1. SnBi4S7 [P-3m1, No. 164], vacancy on the bismuth sublattice, growth conditions most conducive to defect formation: ML-r2SCAN+rVV10 with HSE06 band edges (remark: further charges may be stable) defect formation enthalpy with the Fermi energy at midgap 0.91 eV
2. PtW on an a-HfO2 substrate: ML-r²SCAN (remark: a learned potential made the glass; this method failed a lab check) effective metal work function 4.39 eV
3. Zn8Cd16Se21S3 [P4/n], Zn migration by the interstitial mechanism, charge: 2, path: the easiest: ML-HSE06 on a learned potential's paths migration barrier E_m 0.83 eV
4. Ta2Co on O-terminated diamond(110): ML-r2SCAN with HSE06 band edges (remark: this method failed a lab check) Φ_Bn 3.08 eV
5. SnHg6K2 [P-3m1, No. 164], Sn and Hg on each other's sites, charge: 0: ML-r²SCAN formation energy of a close antisite pair 0.10 eV
6. CuNi3Ag2MoO10 [R-3m]: ML-r2SCAN+U elastic shear modulus 34.8 GPa
7. TiN(001) on LiNbO3(11−20) (lithium niobate structure): ML-r2SCAN+rVV10 with HSE06 band edges Φ_Bn 0.77 eV
8. Sc(0001) bonded to YF3(111) (β-YF3 structure): ML-r2SCAN+rVV10 with HSE06 band edges Φ_Bn 2.68 eV
9. amorphous ZrTiOx (Zr:Ti = 75:25): ML-r2SCAN+rVV10 (remark: a learned potential made the glass) per-atom formation energy -3.59 eV per atom
10. La4GeRh3S3 [Pm, No. 6]: ML-r²SCAN estimated bandgap 0.00 eV
11. Sr3Y2P4 [Pnnm], Sr migration by the vacancy mechanism, charge: 1, path: the easiest: ML-r2SCAN+rVV10 on a learned potential's paths migration barrier E_m 0.83 eV
12. Ca5ZnO6 [C2]: ML-HSE electronic part of the relative permittivity (ε_el) 3.55